However they are worded, all statements below give machine-learned estimates of the named method's results, not calculations or measurements. Some random noise has been added.

Entry for a Cl–F defect pair (Cl_{O}–F_{O}) in bixbyite diindium trioxide: ML-predicted hybrid DFT (HSE06) binding energy (neutral pair from neutral constituents, > 0 is attractive) = -0.6 eV.
Our ML-predicted r²SCAN+rVV10 estimate of the relaxed work of adhesion for the RuAl(110)/Mg-terminated KMgF3(001) interface with 1.3e15 atoms/cm² of sulfur (remark: this method failed a lab check: a work of adhesion's change between two substrates) is 0.5 J/m^2.
The ML-predicted r²SCAN+rVV10 impurity-modified work of separation for Cu(111) bonded to Ni2Si(210) with 4.8e14 atoms/cm² of chlorine in between (remark: this method has passed no lab check, and failed one on pairs that react) is about 0.64 J/m^2.
For gallium substituting for Mo paired with an added sodium atom on top of the layer at nearest-neighbour distance in MoSe2 monolayer, ML-predicted hybrid DFT (HSE06) gives the neutral-pair binding energy (positive when the pair is more stable than its separate neutral parts) as 1.8 eV.
With exchange and correlation described by ML-predicted hybrid DFT (HSE06), the binding energy (positive if they attract) (between neutral defects) for a defect pair of a substitutional Br impurity and an interstitial Li atom in diamond-cubic Ge (Fd-3m, No. 227) is 1.18 eV.
Modelling aluminum at a site normally held by Si at an interface site in the Ta2Si (CuAl2 type)/SiGe(001) stack (remark: an idealized interface) with ML-predicted DFT (r2SCAN), one finds that the interfacial segregation energy is 0.09 eV.
Estimated segregation energy for beryllium occupying one Ge site at the interface between CaSi and Ge(110) (remark: an idealized interface) (ML-predicted DFT (r2SCAN)): -0.4 eV.
According to ML-predicted DFT (r2SCAN), the work of adhesion (energy per area to part the interface into relaxed surfaces, leaving the impurity where the energy is lower) for Cd(0001)/LiNbO3(11-20) with 2.4e14 atoms/cm² of boron between film and substrate (remark: not checked against measurements) equals 0.1 J/m^2.
Going by ML-predicted hybrid DFT (HSE06), the trap binding energy (last interstitial only, all species neutral, positive if trapped) for diamond-cubic Ge (Fd-3m) containing an extra gold atom between lattice sites attached to a vacancy decorated with three Te on adjacent substitutional sites should be 2.0 eV.
ML-predicted DFT (r2SCAN) | Pb(001) on Mo2C(111) with boron at an areal density of 4.8 nm^-2 between them (remark: not checked against measurements) | work of separation (relaxed separated slabs minus the joined interface, per unit area, with the impurity on its preferred side) | 1.29 J/m^2
Using ML-predicted hybrid DFT (HSE06), we find that the binding energy (positive if they attract) (between neutral defects) for the (Nb_Si–W_i) defect complex in zinc blende Si0.5Ge0.5 (F-43m, an ordered alloy) is about 1.4 eV.
We report the ML-predicted DFT (r2SCAN) impurity-modified work of separation for Rh(111) on α-silicon nitride-structured Si3N4(0001) with fluorine at 5.8 atoms per nm² where the two meet (remark: not checked against measurements) as 0.0 J/m^2.
